crystal & symmetry & method & result \\
\hline
MgGa4Pt & C2/m & ML-r²SCAN & position of the reflectivity dip 580 nm \\
trigonal Rb$_{3}$Cu$_{2}$ZnF$_{9}$ & P$\bar{3}$m1, trigonal & ML-r²SCAN & F$_{vib}$ including zero-point energy at 100 K 35 meV/atom \\
Y3NbCo8 & R3m & ML-r²SCAN & width of the photon-energy range with hyperbolic dispersion 0.00 eV \\
orthorhombic Ba$_{5}$La$_{2}$Mg$_{2}$Zn$_{2}$Ga$_{6}$ & Pmm2, orthorhombic & ML-r²SCAN & minimum unscreened ħω_p over polarizations 1.2 eV \\
rhombohedral Ba$_{2}$SrB$_{6}$O$_{12}$ & R$\bar{3}$c, rhombohedral & ML-r²SCAN & F$_{vib}$ including zero-point energy at 298 K 78 meV/atom \\
InYZnAl & F-43m & ML-r²SCAN & reflectivity for light of wavelength 633 nm 64 % \\
tetragonal LaBiSe & P4/nmm, tetragonal & ML-r²SCAN & ε$_{2}$ at 1 eV excluding the intraband (Drude) term 4.6 \\
hexagonal BaMgAsH & P6$_{3}$mc, hexagonal & ML-r2SCAN+rVV10 shifted to the HSE06 gap & long-wavelength index of refraction 2.6 \\
orthorhombic Ca$_{6}$YMg$_{6}$Mo$_{4}$C$_{2}$ & Cmme, orthorhombic & ML-r²SCAN & C$_{44}$ 26 GPa \\
CaTiO$_{3}$(100) [Pnma]/Ca$_{4}$As$_{2}$O(001) [I4/mmm] & - & ML-r2SCAN+rVV10 with HSE06 band edges & conduction band offset (CaTiO$_{3}$ relative to Ca$_{4}$As$_{2}$O) -1.4 eV \\
triclinic Mg$_{6}$Ga$_{2}$NiBr$_{18}$ & P$\bar{1}$, triclinic & ML-r2SCAN+U+rVV10 & energy separation to the next valence band of the same spin 0.08 eV \\
triclinic Na$_{12}$LiCd$_{4}$GaSe$_{2}$S$_{6}$ & P$\bar{1}$, triclinic & ML-r2SCAN+rVV10 & formation enthalpy with spin-orbit coupling -1.0 eV atom⁻¹ \\
hexagonal Co$_{6}$Sb$_{2}$B & P$\bar{6}$2m, hexagonal & ML-r²SCAN & C$_{13}$ 124 GPa \\
AgMg(110) on La-ended La2SiO5(010) (X1 oxyorthosilicate structure) & - & ML-r2SCAN+rVV10 & interfacial spacing d 2.1 Å \\
BeAl2FeB3 & Amm2 & ML-r²SCAN & resistivity × MFP, worst axis 53 ×10⁻¹⁶ Ω m² \\
rhombohedral Li$_{8}$InCo$_{2}$O$_{10}$ & R$\bar{3}$m, rhombohedral & ML-r²SCAN & mean sound speed 4.7 km/s \\
hexagonal Zr$_{4}$FeC$_{2}$S & P$\bar{6}$m2, hexagonal & ML-r²SCAN & ε$_{2}$ at 5 eV excluding the intraband (Drude) term 9 \\
monoclinic La$_{4}$O(NO$_{3}$)(OH)$_{9}$ & P2$_{1}$, monoclinic & ML-r²SCAN & C$_{12}$ 40 GPa \\
tetragonal Ca$_{2}$RuO$_{4}$ & I4/mmm, tetragonal & ML-r²SCAN & V/N 13 Å³ per atom \\
trigonal Sr$_{3}$Fe$_{3}$PaSi$_{2}$O$_{14}$ & P321, trigonal & ML-r2SCAN+U & F$_{vib}$ including zero-point energy at 1000 K -232 meV/atom \\
Sc6CoAl & I4/mmm & ML-r²SCAN & real dielectric function ε$_{1}$(633 nm) 0 \\
Ti4Nb2Mo & P-1 & ML-r²SCAN & ε$_{2}$ at 2 eV excluding the intraband (Drude) term 20 \\
La2PtCuAl4 & Amm2 & ML-r²SCAN & position of the reflectivity dip 555 nm \\
triclinic K$_{6}$Mn$_{9}$(PSe$_{4}$)$_{8}$ & P$\bar{1}$, triclinic & ML-r²SCAN & energy separation to the next valence band of the same spin 0.02 eV \\
triclinic Cs$_{10}$Sr$_{3}$Ca$_{2}$Te$_{10}$ & P$\bar{1}$, triclinic & ML-HSE & estimated lowest direct energy gap with spin–orbit effects 2.8 eV \\
orthorhombic Y$_{2}$PtSr$_{6}$ & Amm2, orthorhombic & ML-r²SCAN & real dielectric function ε$_{1}$(633 nm) -7 \\
monoclinic Na$_{8}$TiAg$_{4}$Ir$_{2}$O$_{12}$ & P2/c, monoclinic & ML-r²SCAN & C$_{12}$ 50 GPa \\
Au2RhGeSi & P31m & ML-r²SCAN & lowest-energy plasmon 16 eV \\
Rb2NaSbSe4 & I-42m & ML-r2SCAN + spin-orbit coupling & k-linear conduction-band spin-splitting coefficient 0.064 eV Å \\
junction between In$_{x}$Al$_{1-x}$P (x = 0.6875) and Zn$_{x}$Mg$_{1-x}$S (x = 0.0625) (substrate: GaAs(110)) & - & ML-HSE06 + spin-orbit coupling & estimated energy gap of Zn$_{0.0625}$Mg$_{0.9375}$S 4.4 eV \\
Mg4In5 & Cmmm & ML-r²SCAN & maximum plasma frequency 7.9 eV \\
triclinic Hf$_{3}$ZrSe$_{4}$S$_{4}$ & P$\bar{1}$, triclinic & ML-HSE & electronic polarizability 47 Å³ per formula unit \\